GaTe4TmZn (space group P2/m, #10) was studied in ML-HSE, where its E_form equals -0.85 eV per atom.
LaPt3P (space group P4mm) was studied in ML-r²SCAN, where its E_form equals -1.12 eV per atom.